Estimates, from a fitted model

Each compound, then its ML-estimated volume per atom [Å³]
HfIn (Pm-3m): 21.5
K2BeO2: 15.89
Na2Li6Tb2Zr2O11: 11.49
CoH7C2AsO8: 9.50
K3Re2Cl9: 27.8
Ho2Rh3Ge4: 17.40
Fe2Cl3N0.99O0.01: 20.9
Ge4Ga4Os (P1): 18.58